According to ML-r2SCAN meta-GGA, La₂ScHfP₄ (lanthanum scandium hafnium phosphide) (P2/m) has an interband contribution to ε2 at 3 eV of 10.4.
At the ML-HSE06 hybrid DFT level, InCaON (Pca2₁) shows an index of refraction of 2.12.